## amorphous Ta79Ti19Nb2 oxide
ML-r2SCAN+rVV10 results
remark: a learned potential made the glass
formation energy per atom: -3.07 eV/atom

## amorphous Zr75B25 oxynitride with 18% N
ML-r2SCAN+rVV10 results
remark: a learned potential made the glass
formation energy per atom: -3.03 eV/atom

## Te74Sb26 glass
ML-r2SCAN+rVV10 results
remark: a learned potential made the glass
formation energy per atom: 0.04 eV/atom

## P2O5-SiO2-TiO2 glass (molar ratio 35.1:54.1:10.8)
ML-r2SCAN+rVV10 results
remark: a learned potential made the glass
formation energy per atom: -2.61 eV/atom

## amorphous W54La46 oxide
ML-r2SCAN+rVV10 results
remark: a learned potential made the glass
formation energy per atom: -2.92 eV/atom

## TeO2-Nb2O5-La2O3-ZrO2 glass (molar ratio 67.9:20.1:5.7:6.3)
ML-r2SCAN+rVV10 results
remark: a learned potential made the glass
formation energy per atom: -2.07 eV/atom

## glassy Co60Ni30W10
ML-r²SCAN results
remark: a learned potential made the glass
formation energy per atom: 0.16 eV/atom

## amorphous Ta51P26B23 oxide
ML-r2SCAN+rVV10 results
remark: a learned potential made the glass
formation energy per atom: -2.74 eV/atom

## glassy Ta51Mo49
ML-r²SCAN results
remark: a learned potential made the glass
formation energy per atom: 0.20 eV/atom

## glassy Fe79Zr21
ML-r²SCAN results
remark: a learned potential made the glass
formation energy per atom: 0.05 eV/atom

## amorphous Ta66Al24Zr10 oxide
ML-r2SCAN+rVV10 results
remark: a learned potential made the glass
formation energy per atom: -3.12 eV/atom

## amorphous Ge34S42Te24
ML-r2SCAN+rVV10 results
remark: a learned potential made the glass
formation energy per atom: -0.15 eV/atom

## Y2O3-SiO2 glass (molar ratio 68.1:31.9)
ML-r2SCAN+rVV10 results
remark: a learned potential made the glass
formation energy per atom: -3.69 eV/atom

## Al2O3-SiO2-TiO2 glass (molar ratio 25.8:41.5:32.7)
ML-r2SCAN+rVV10 results
remark: a learned potential made the glass
formation energy per atom: -3.12 eV/atom

## H25N18Si57 glass (2.004 g/cc)
ML-r2SCAN+rVV10 results
remark: a learned potential made the glass
formation energy per atom: -0.17 eV/atom

## amorphous Zr33S35Te32
ML-r2SCAN+rVV10 results
remark: a learned potential made the glass
formation energy per atom: -0.98 eV/atom